Machine-learning estimates, not calculations

estimated HSE06 gives W replacing an Al atom beside substitutional La on the Al sublattice in α-Al2O3 a binding energy (positive if they attract) (La_Al(0) + W_Al(-2) → La_Al–W_Al(-2)) of 0.61 eV. ML-predicted HSE06 predicts that Si on the Se sublattice as a nearest neighbour of Si at a site normally held by Se in zinc-blende ZnSe has a binding energy (positive if they attract) (between neutral defects) of 1.37 eV. ML-estimated HSE06 gives Cl on N's site next to a vacancy of Al in wurtzite AlN a binding energy (positive if they attract) (Cl_N(+2) + v_Al(-2) → Cl_N–v_Al(0)) of 4.38 eV. ML-HSE06 predicts that the N interstitial immediately neighbouring the Y_Sr substitutional defect in tetragonal SrTiO3 (I4/mcm) has a pair binding energy at total charge 0 of 0.12 eV. estimated HSE06 gives substitutional Fe on the Si sublattice paired with a Lu atom occupying a Zr site in zircon, ZrSiO4 a pair binding energy (Fe_Si(-2) + Lu_Zr(-1) → Fe_Si–Lu_Zr(-3)) of -0.57 eV. ML-estimated HSE06 gives the nearest-neighbour pair of one Be atom in place of a host Mo atom and C at an interstitial site in molybdenite (MoS2) (P63/mmc) (remark: shallow levels aren't counted) a transition level below conduction band (0/-1) of 1.02 eV. estimated HSE06 gives the nearest-neighbour pair of Fe at an interstitial site and the Ge_La substitutional defect in hexagonal La2O3 (P-3m1) (remark: shallow levels aren't counted) a ε(+5/+4) − E_V of 0.86 eV. surrogate HSE06 predicts that the Ca_In substitutional defect and the O_i defect on neighbouring sites in bixbyite In2O3 (remark: shallow levels aren't counted) has an energy of the 0/-1 transition above the valence band top of 1.66 eV. estimated HSE06 predicts that the N_C-Cr_i complex in diamond (C) (remark: shallow levels aren't counted) has a transition level above valence band (+2/+1) of 0.72 eV. ML-predicted HSE06 predicts that Cd substituting for Si and the P-on-Si substitution on neighbouring sites in α-quartz SiO2 (remark: shallow levels aren't counted) has a ε(-1/-3) measured down from the conduction band edge of 0.37 eV. ML-estimated HSE06 predicts that N migration by the interstitial mechanism in GeO2 (P3121) (α-quartz, charge -3) has a rate-limiting migration barrier of 1.56 eV. ML-estimated HSE06 predicts that the 1NN complex of P on the Ge sublattice with a single S atom replacing Ge in diamond-cubic Ge (Fd-3m) has a binding energy for all-neutral constituents of 0.92 eV. ML-predicted r2SCAN gives interstitial Mn diffusion in GaSb (F-43m) (zinc-blende, charge +1) an activation energy for migration of 0.32 eV. ML-HSE06 predicts that the C_Ga-I_N pair in wurtzite GaN has a binding energy of the pair in charge state +1 of 2.11 eV. ML-estimated HSE06 gives Mg substituting for Si and a single Ge atom replacing C on neighbouring sites in 3C-SiC (F-43m) (remark: shallow levels aren't counted) a 0/-1 level, VBM-referenced of 1.04 eV. ML-predicted r2SCAN gives Mn_Hf–V_Hf pair with charge -1 in HfO2 (P21/c) (monoclinic) a migration energy of 2.95 eV.